According to ML-r2SCAN, a Ba2CaCrO6(221) slab (Fm-3m) (from the bulk band edges) has an E_vac − E_VBM of 4.9 eV.